Surrogate-model predictions

SiC [P63mc], Sr migration by the vacancy mechanism, 4H, on Si's site, paired with a vacancy of Si, charge -4 by ML-estimated r2SCAN => migration barrier 3.99 eV